| Crystal | Symmetry | Theory | Bulk modulus B_0 [GPa] |
|---|---|---|---|
| Cr2Rh8Zn | C2/m | ML-DFT-PBEsol | 262 |